# Surrogate-model predictions for possibly hypothetical materials

Compound; Space group; Case; Theory; Remark; Result
Ti4TaC5; Immm; (105) surface; ML-RPBE; -; N adsorption energy (RPBE) 0.19 eV
SrSe(100)/MgF2(110) junction; -; -; ML-r2SCAN+rVV10 with HSE06 band edges; -; VBO (SrSe − MgF2) 5.82 eV
a-AlOxNy (N/(N+O) = 0.34); -; -; ML-r2SCAN with HSE06's shift; "a learned potential made the glass; this method failed a lab check"; predicted optical band gap (Tauc) 4.41 eV
film of amorphous Tb0.8Ta0.2O1.7 on Ge; -; -; ML-r2SCAN with hybrid band edges; "a learned potential made the glass; this method failed a lab check; 4f levels left out"; electron barrier height 2.56 eV
amorphous Ta alloy (3.639 g/cm3); -; -; ML-r2SCAN+rVV10; a learned potential made the glass; ΔE_f 0.41 eV/atom
NaCdVO4; Cmcm; -; ML-GW (G₀W₀@r2SCAN); -; predicted band-gap energy 5.32 eV
Ag(001) on top of Li2O(111); -; -; ML-r2SCAN+rVV10 with HSE06 band edges; -; electron injection barrier 4.77 eV
largely disordered NiHf on amorphous Al2O3 with 4.5 O/nm² between them; -; -; ML-r2SCAN; "a learned potential made the glass; this method failed a lab check"; effective work function 3.71 eV
AgNbO3/PbZr0.75Ti0.25O3 interface grown on LSAT(001); -; -; an ML model of a dielectric-dependent hybrid with spin–orbit coupling; this method failed a lab check; VBO (AgNbO3 − PbZr0.75Ti0.25O3) -0.06 eV
amorphous Al2O3–InW interface; -; -; ML-r2SCAN; "a learned potential made the glass; this method failed a lab check"; effective work function 4.12 eV
Al0.0625Ga0.9375As0.1875Sb0.8125/Hg0.4375Zn0.5Mg0.0625Se0.8125Te0.1875 on ZnSe0.3125Te0.6875(110); -; -; ML-HSE06 with spin–orbit coupling; this method failed a lab check; CBO (Hg0.4375Zn0.5Mg0.0625Se0.8125Te0.1875 − Al0.0625Ga0.9375As0.1875Sb0.8125) -0.75 eV
AsPd2Se2; P-3; -; ML-HSE06; -; predicted band-gap energy 0.00 eV
FrGeCl3; Pm-3m; -; ML-HSE06; -; predicted band-gap energy 1.30 eV
Li5V2CuSe2S6; Cmm2; migration of the vanadium vacancy, ion charge: 1, path: the easiest; ML-r2SCAN+rVV10 on a learned potential's paths; -; diffusion barrier 1.22 eV
Mg5CdO6; C2/m; cobalt incorporated on the magnesium sublattice (Co_Mg), in the growth limit that most favours this defect; ML-r2SCAN with HSE06 band edges; further charges may be stable; defect formation energy at mid-gap 0.23 eV
Mg2Si(111)/MgGeAs2(100) interface; -; -; ML-r2SCAN+rVV10; this method failed a lab check; W_sep 0.98 J m⁻²
Cs3BP2; C2/c; -; ML-r2SCAN+rVV10; -; G-modulus 7.4 GPa
a-Ta0.41P0.33Mg0.26O2.11; -; -; ML-r2SCAN; a learned potential made the glass; static relative permittivity 10.3
Y2CuMg8; Cmcm; (130) surface; ML-r2SCAN; -; γ_surf 0.94 J m⁻²
β-(Al0.625Ga0.375)2O3/β-(Al0.25Ga0.75)2O3 interface grown on β-Al0.25In0.5Ga1.25O3(010); -; -; an ML model of a dielectric-dependent hybrid with spin–orbit coupling; this method failed a lab check; CBO (β-Al0.5Ga1.5O3 − β-Al1.25Ga0.75O3) -0.76 eV
a-Si0.61Al0.39OxNy (N/(N+O) = 0.37); -; -; ML-r2SCAN+rVV10; a learned potential made the glass; density 2.85 g/cm3
MnScCr2O8·2H2O (101) surface; P-1; from the bulk band edges; ML-HSE06; -; VBM depth below vacuum 7.64 eV
CaNb3Se6; P63/mcm; neutral niobium vacancy (V_Nb), in the niobium-rich limit; ML-r2SCAN; -; defect formation energy 3.93 eV
KNiIrO6; C2; -; ML-r2SCAN+U; -; conduction-band effective mass 6.5 mₑ
amorphous SiO2/HfO2 stack with an oxide layer whose cations are 75% technetium and 25% cerium; -; -; ML-r2SCAN; "a learned potential made the glass; this method failed a lab check; the HfO2 is largely crystalline"; threshold voltage shift -0.306 V
Al0.625Ga0.375As0.3125P0.6875/InP0.625Sb0.375 on InP(001); -; -; ML-HSE06 with spin–orbit coupling; this method failed a lab check; VBO (Al0.625Ga0.375As0.3125P0.6875 − InP0.625Sb0.375) -0.73 eV
CeAlBO5; Cm; aluminum on the cerium site (Al_Ce); ML-r2SCAN with HSE06 band edges; further charges may be stable; donor level (+1/0) above E_v 0.91 eV
Tl2CaNpS4; P2/m; -; ML-r2SCAN+rVV10; -; conduction-band effective mass 4.6 mₑ
Ba2ZnO3(001) contacted by Zr3Al3C5(0001); -; -; ML-r2SCAN+rVV10 with HSE06 band edges; this method failed a lab check; electron injection barrier 0.65 eV
ZrBr2Te; R3m; -; ML-r2SCAN; -; m_h 0.91 mₑ
Na2Te(111)/LaNbO4(110) junction; -; -; ML-r2SCAN+rVV10 with HSE06 band edges; -; VBO (Na2Te − LaNbO4) 2.22 eV
CaIrAlSi2; I-4m2; -; ML-HSE06; -; predicted band-gap energy 0.00 eV